A fitted model's guesses for real and hypothetical materials (not simulated directly)

| Formula | Space group | Method | Electron density of states mass [m_e] |
|---|---|---|---|
| SbO2 | No. 14 | ML-r2SCAN meta-GGA | 1.14 |
| NiCaF4 | No. 15 | ML-r2SCAN+U | 16.3 |